Output of a DFT surrogate (not calculations).

Calculations on Ag (111)/Si-terminated La2SiO5 (010) with ML-r2SCAN+rVV10 with HSE06 band edges yield an electron barrier of 2.4 eV.
With ML-r2SCAN+rVV10 with HSE06 band edges, we obtain for CuPd (110)/CaWO4 (001) an electron barrier of 1.5 eV.
With ML-r2SCAN+rVV10 with HSE06 band edges, we obtain for Pt (001)/CeO2 (111) an electron barrier of 1.0 eV.
With ML-r2SCAN+rVV10 with HSE06 band edges, we obtain for Ca (111)/CeO2 (110) an electron barrier of 0.6 eV.